Estimates for ideal, clean interfaces

Formula  Theory  Remark  Result
Al(001) on Ga2O3(11−20) (corundum structure)  ML-r2SCAN+rVV10  this method failed a lab check: a work of adhesion's change between two substrates  separation work 2.2 J/m²
I4/mmm Gd2BiO2(101) on Fm-3m Li2Se(111)  ML-r2SCAN+rVV10  this method failed a lab check: work of separation  ideal work of separation (W_sep) 0.6 J/m²
tetragonal V8N(100)/tetragonal Bi2O2Se(103) interface  ML-r2SCAN+rVV10  this method failed a lab check: work of separation  ideal work of separation (W_sep) 3.3 J/m²
cubic LaZn(110)/rhombohedral CsICl2(10-11) interface  ML-r2SCAN+rVV10  this method failed a lab check: work of separation  ideal work of separation (W_sep) 2.3 J/m²
Pm-3m HfRu(100) on R-3m Ba3V2O8(01-12)  ML-r2SCAN+rVV10  this method failed a lab check: work of separation  ideal work of separation (W_sep) 1.3 J/m²
L12 CuAu3(110)/palmierite-type Ba3V2O8(01-12) interface  ML-r2SCAN+rVV10  this method failed a lab check: work of separation  ideal work of separation (W_sep) 1 J/m²
cubic PdCu3(100)/tetragonal Rb2HgO2(001) interface  ML-r2SCAN+rVV10  this method failed a lab check: work of separation  ideal work of separation (W_sep) 0.4 J/m²
Im-3m Mo(100) on Fm-3m Li3Sb(110)  ML-r2SCAN+rVV10  this method failed a lab check: work of separation  ideal work of separation (W_sep) 1.8 J/m²
cubic LaRh2(100)/cubic Cu3Au(100) interface  ML-r2SCAN+rVV10  -  ideal work of separation (W_sep) 3.5 J/m²
orthorhombic CaAg(111)/hexagonal ZrB2(10-11) interface  ML-r2SCAN+rVV10  -  ideal work of separation (W_sep) 2 J/m²
Pb(111) bonded to GaN(11−20)  ML-r2SCAN+rVV10  this method failed its lab check  separation work 0.8 J/m²
F-43m BAs(110) on Pmc21 ScAlN2(010) [wurtzite (10-10)]  ML-r2SCAN+rVV10  -  ideal work of separation (W_sep) 2.9 J/m²
WC-type MoP(10-10)/orthorhombic Sr2Si(100) interface  ML-r2SCAN+rVV10  this method failed a lab check: work of separation  ideal work of separation (W_sep) 1.7 J/m²
hexagonal Zn(0001)/orthorhombic SnS(100) interface  ML-r2SCAN+rVV10  this method failed a lab check: work of separation  ideal work of separation (W_sep) 0.6 J/m²
cubic La(100)/orthorhombic SrHfO3(010) interface  ML-r2SCAN+rVV10  this method failed a lab check: work of separation  ideal work of separation (W_sep) 1.6 J/m²
fcc Al(110)/hexagonal TaSi2(10-10) interface  ML-r2SCAN+rVV10  -  ideal work of separation (W_sep) 3.4 J/m²
Pd(111) bonded to CdF2(111)  ML-r2SCAN+rVV10  this method failed a lab check: a work of adhesion's change between two substrates  separation work 0.9 J/m²
Pm-3m FeNi3(111) on Fm-3m ThP(100)  ML-r2SCAN+rVV10  -  ideal work of separation (W_sep) 2.9 J/m²
orthorhombic BaAg2(011)/hexagonal Sm(0001) interface  ML-r2SCAN+rVV10  -  ideal work of separation (W_sep) 1.4 J/m²
monoclinic Sr2Ru3O10(10-1)/cubic Si(100) interface  ML-r2SCAN+rVV10  this method failed a lab check: work of separation  ideal work of separation (W_sep) 3.8 J/m²
Fm-3m Rh2P(110) on P63/mmc SrAgP(10-10)  ML-r2SCAN+rVV10  this method failed a lab check: work of separation  ideal work of separation (W_sep) 1.6 J/m²
fcc Pt(110)/cubic Mo3Ge(100) interface  ML-r2SCAN+rVV10  -  ideal work of separation (W_sep) 5.5 J/m²
hexagonal Zr5Si3(10-10)/hexagonal HfB2(10-11) interface  ML-r2SCAN+rVV10  -  ideal work of separation (W_sep) 4 J/m²
orthorhombic NbB(010)/cubic Nb3Sn(100) interface  ML-r2SCAN+rVV10  -  ideal work of separation (W_sep) 4.3 J/m²
Im-3m Mo(100) on R-3m CaCN2(11-20)  ML-r2SCAN+rVV10  this method failed a lab check: work of separation  ideal work of separation (W_sep) 1.6 J/m²
Im-3m Li(110) on Fm-3m Pt(110)  ML-r2SCAN+rVV10  -  ideal work of separation (W_sep) 4 J/m²
hexagonal Nb3S4(11-20)/cubic PbTe(100) interface  ML-r2SCAN+rVV10  this method failed a lab check: work of separation  ideal work of separation (W_sep) 0.3 J/m²
CuZn(110) bonded to TeO2(101)  ML-r2SCAN+rVV10  this method failed a lab check: a work of adhesion's change between two substrates  separation work 0.7 J/m²
monoclinic MoO2(010)/cubic ScSb(100) interface  ML-r2SCAN+rVV10  -  ideal work of separation (W_sep) 1.2 J/m²
tetragonal Sn(100)/monoclinic Nb6C5(11-1) interface  ML-r2SCAN+rVV10  -  ideal work of separation (W_sep) 2.5 J/m²
La(111) bonded to V-terminated VB2(0001)  ML-r2SCAN+rVV10  this method has passed no lab check, and failed one on pairs that react  separation work 3.1 J/m²
cubic MnO(100)/cubic Ge(100) interface  ML-r2SCAN+rVV10  -  ideal work of separation (W_sep) 1 J/m²